Estimated by a model fitted to DFT

Compound  Symmetry  System  Functional  Remark  Result
baddeleyite (ZrO2)  -  lanthanum on the zirconium site beside barium at a zirconium site  ML-estimated HSE06  -  energy lowering upon pairing, Ba_Zr(0) + La_Zr(-1) → Ba_Zr–La_Zr(-1) 0.48 eV
monoclinic HfO2  -  1NN complex of the Be-on-Hf substitution with interstitial Li  estimated HSE06  -  binding energy for Be_Hf(-2) + Li_i(+1) → Be_Hf–Li_i(-1) 1.81 eV
4H-SiC  P63mc  nearest-neighbor pair of a Li_i interstitial and Sc at a Si site  estimated HSE06  shallow levels aren't counted  +1/0 level, VBM-referenced 0.12 eV
w-AlN  -  substitutional Ca on the Al sublattice next to a Fe_i interstitial  ML-predicted HSE06  shallow levels aren't counted  distance of the +1/0 level below the conduction band 3.72 eV